Estimates from a network trained on simulations for known or invented materials

- junction between β-AlGaO3 and β-Al0.75In0.5Ga0.75O3, (−201) orientation, at the in-plane lattice constant of β-Al0.25Ga1.75O3: an ML model of a dielectric-dependent hybrid with spin–orbit coupling (remark: this method failed a lab check) conduction-band edge of the second layer above that of the first layer -0.70 eV
- InRe3O6 (P6322): ML-HSE estimated energy band gap 1.76 eV
- monoclinic CaMg3GeP4 (Cm): ML-r²SCAN shear elastic modulus 31.9 GPa
- tetragonal EuGdGaO4 (I4mm): ML-r²SCAN shear elastic modulus 79 GPa
- rhombohedral Cu2MgSe2 (R-3m): ML-r²SCAN electron effective mass m* 0.131 mₑ
- trigonal HfSnRu(0001) surface (P-3m1): ML-r²SCAN specific surface energy 0.72 J m⁻²
- melt-quenched amorphous As-S-Ti-Si (14 at.% S, 13 at.% Ti and 12 at.% Si, balance As): ML-r2SCAN with HSE06's shift (remark: a learned potential made the glass; this method failed a lab check) estimated Tauc gap 1.27 eV
- PdHf3S6 (R-3): ML-r²SCAN (remark: without LO-TO splitting) highest Γ-point phonon frequency 366 1/cm
- orthorhombic Sr2CaAs2 (Cmc21), temperature: 300 K: ML-r2SCAN+rVV10 lattice thermal conductivity κ_pure of isotopically pure material 1.69 W/m-K
- junction between Al0.125Ga0.875As0.375P0.625 and SiGe (40.625% Ge), (001) orientation, at the in-plane lattice constant of In0.1875Ga0.8125P: ML-HSE06 with spin–orbit coupling (remark: this method failed a lab check) conduction-band edge of the second layer above that of the first layer -0.38 eV
- orthorhombic MgCrRhS4(101) surface (Imma): ML-r²SCAN valence band maximum below the vacuum level 4.39 eV
- a-SiO2/a-HfO2 (oxide layer: 50% Ga + 50% Nb): ML-r²SCAN (remark: a learned potential made the glass; this method failed a lab check; the HfO2 is largely crystalline) V_t shift 0.001 V
- VH2(111) [Fm-3m]/PbTiO3(100) [Pm-3m]: ML-r2SCAN+rVV10 with HSE06 band edges (remark: this method failed a lab check) Schottky barrier to the conduction band 0.33 eV
- monoclinic NaSn2V3O10 (P21/c): ML-HSE estimated energy band gap 2.68 eV
- Ti6OF11 (C2), at 300 K: ML-r2SCAN+U lattice thermal conductivity κ_pure of isotopically pure material 4.6 W/m-K
- monolayer GaSe/Os(10-10) interface: ML-r2SCAN+rVV10 unrelaxed work of adhesion 1.21 J m⁻²